Surrogate-model predictions

compound & space group & system & theory & remark & result \\
\hline
monoclinic HfO2 & P21/c & As_O-Nb_Hf pair & ML-estimated HSE06 & shallow levels aren't counted & (0/-1) level measured from the valence band maximum 4.16 eV \\
3C-SiC & - & Sc_C-H_i pair & surrogate HSE06 & shallow levels aren't counted & +2/+1 ionization level above the VBM 0.66 eV \\
β-Ga2O3 & C2/m & nearest-neighbor pair of a C_i interstitial and a F atom occupying an O site & estimated HSE06 & shallow levels aren't counted & (+3/+2) level measured from the valence band maximum 1.98 eV \\
θ-Al2O3 & - & Te substituting for O paired with an extra, interstitial Be atom & ML-HSE06 & shallow levels aren't counted & energy of the +4/+2 transition above the valence band top 0.79 eV \\
diamond cubic Si & - & Se-on-Si substitution and the F-on-Si substitution side by side & estimated HSE06 & shallow levels aren't counted & 0/-1 level relative to the VBM 1.12 eV \\